Machine-learning estimates, not calculations

* cubic diamond (carbon), pair made of a substitutional Pd impurity and a F interstitial (Pd_C–Fᵢ): ML-estimated HSE06 hybrid DFT binding energy (positive if they attract) (Pd_C(+1) + F_i(-1) → Pd_C–F_i(0)) 2.44 eV
* zircon-type ZrSiO₄, pair made of a Cu interstitial and a H interstitial (Cuᵢ–Hᵢ): ML-predicted HSE06 hybrid DFT binding energy (positive if they attract) (between neutral defects) 3.18 eV
* monoclinic HfO2 in P21/c, Mo on Hf's site next to interstitial vanadium (V, which isn't a vacancy): estimated HSE06 hybrid DFT binding energy (positive if they attract) (Mo_Hf(-1) + vanadium_i(-2) → Mo_Hf–vanadium_i(-3)) 0.98 eV
* rhombohedral lanthanum aluminum oxide, pair made of a substitutional Zn impurity at the Al site and a substitutional Zn impurity at the Al site (ZnAl–ZnAl): ML-HSE06 hybrid DFT binding energy (positive if they attract) (Zn_Al(-1) + Zn_Al(-1) → Zn_Al–Zn_Al(-2)) -0.13 eV
* cuprite dicopper oxide, pair made of a substitutional P impurity at the Cu site and a Cu-site vacancy (PCu–VCu): ML-estimated HSE06 hybrid DFT binding energy (positive if they attract) (P_Cu(+2) + v_Cu(-1) → P_Cu–v_Cu(+1)) 1.46 eV
* zinc blende gallium monoarsenide in F4̄3m, #216, pair made of Ga on the As site and a C interstitial (Ga_As–Cᵢ): estimated HSE06 hybrid DFT binding energy (positive if they attract) (Ga_As(-1) + C_i(0) → Ga_As–C_i(-1)) 1.33 eV
* wurtzite gallium mononitride, pair made of N on the Ga site and a substitutional W impurity at the Ga site (NGa–WGa): ML-predicted HSE06 hybrid DFT binding energy (positive if they attract) (N_Ga(0) + W_Ga(+2) → N_Ga–W_Ga(+2)) 1.36 eV
* m-zirconium oxide, pair made of a substitutional Ba impurity at the Zr site and a H interstitial (Ba_Zr–Hᵢ): ML-predicted HSE06 hybrid DFT binding energy (positive if they attract) (between neutral defects) 3.84 eV
* zinc blende aluminium arsenide, pair made of a substitutional Mg impurity at the Al site and a C interstitial (Mg_Al–Cᵢ): estimated HSE06 hybrid DFT binding energy (positive if they attract) (Mg_Al(-1) + C_i(0) → Mg_Al–C_i(-1)) 0.38 eV
* zinc-blende CdTe in F-43m, Al on Cd's site next to Zr on Cd's site: ML-HSE06 hybrid DFT binding energy (positive if they attract) (Fermi level at mid-gap) -0.46 eV
* hexagonal germanium oxide, pair made of a substitutional Ga impurity at the Ge site and a substitutional Y impurity at the Ge site (GaGe–YGe): estimated HSE06 hybrid DFT binding energy (positive if they attract) (between neutral defects) 1.3 eV
* diamond-cubic germanium, pair made of a substitutional P impurity and a Mn interstitial (P_Ge–Mnᵢ): ML-HSE06 hybrid DFT binding energy (positive if they attract) (Fermi level at the conduction band's bottom) 0.3 eV